| formula | symmetry | functional | result |
|---|---|---|---|
| monoclinic YLi5K3Sb3Te7 | #4 | ML-r²SCAN | electronic contribution to the dielectric constant from r2SCAN 7.7 |
| hexagonal AlNbTaO6 | #194 | ML-HSE06 | electronic contribution to the dielectric constant 5.2 |
| monoclinic BiNaO2 | #9 | ML-r²SCAN | electronic contribution to the dielectric constant 4.7 |
| orthorhombic AgLaO2 | #62 | ML-r²SCAN | electronic contribution to the dielectric constant from r2SCAN 5.0 |
| monoclinic K2ZrO4 | #15 | ML-HSE06 | electronic contribution to the dielectric constant 2.8 |
| monoclinic NbFeYCaO6 | #4 | ML-HSE06 | electronic contribution to the dielectric constant 4.5 |
| trigonal In2Cd2Se4S | #164 | ML-HSE06 | electronic contribution to the dielectric constant 6.9 |
| monoclinic Sc3CsO5 | #11 | ML-HSE06 | electronic contribution to the dielectric constant 3.5 |